Properties predicted by machine learning for materials that may not exist (not first-principles results):

With ML-r2SCAN+rVV10, we obtain for Li2TaNbSe4 in P-6m2 a phonon contribution to the Helmholtz free energy (T = 600 K) of -125 meV/atom.